ML-DFT-r2SCAN predicts that the neutral lithium vacancy (V_Li) in tetragonal RhLiGe in P4/nmm (Li-rich) has a formation enthalpy of 1.3 eV.